Estimates from a network trained on simulations for possibly hypothetical materials:

Calculations on LiGeTe₄Ru₂ (Amm2, orthorhombic) with ML-r2SCAN+rVV10 yield a states at Fermi level of 0.375 per eV per atom.